Predictions of a model fitted to DFT for real and hypothetical materials

With ML-r²SCAN+rVV10, we obtain for a neutral Y vacancy in Li4YMgP3 (space group R3m) (Y-rich) a formation enthalpy of 6.53 eV.